Estimated by a model fitted to DFT

Crystal; Space group; Case; Functional; Result
SiGe; F-43m; interstitial C (C_i) diffusion, ordered zinc-blende, q = -2; ML-estimated r2SCAN; migration barrier 0.81 eV
3C-SiC; F-43m; interstitial Cl next to interstitial N; ML-predicted HSE06; binding energy (positive if they attract) (Cl_i(+1) + N_i(-1) → Cl_i–N_i(0)) 2.26 eV